{"compound": "(Nb2O5)0.221(MgO)0.428(Ta2O5)0.159(ZrO2)0.193 glass", "method": "ML-r2SCAN+rVV10", "remark": "a learned potential made the glass", "formation energy per atom [eV atom⁻¹]": -3.06}
{"compound": "As36Sb33S31 glass", "method": "ML-r2SCAN+rVV10", "remark": "a learned potential made the glass", "formation energy per atom [eV atom⁻¹]": -0.01}